Compound; Symmetry; Method; Estimated energy band gap [eV]
LiAuF4; P321; ML-HSE06; 4.3